A fitted model's guesses for materials that may not exist:

With ML-r²SCAN, we obtain for a CeFe₉Si₄(103) slab [I4/mcm] an E$_{surf}$ of 2.10 J/m².
Calculations on orthorhombic lanthanum dioxycarbonate [Cmcm, #63] with ML-r²SCAN (remark: without LO-TO splitting) yield an ω$_{max}$(Γ) of 1584 cm^-1.